ML PdS2 on a TaN(110) electrode | ML-r2SCAN+rVV10 | work of adhesion W_adh for rigid separation: 4.81 J/m2